A fitted model's guesses for materials that may not exist (not calculations).

Rb10Hf2Mo3S17 [P-1] by ML-r2SCAN+rVV10 → calculated density 3.54 g/cc
Sc2ZnTe2O2 [Fd-3m] by ML-r2SCAN, of the electrons alone, at long wavelengths → refr. index 2.99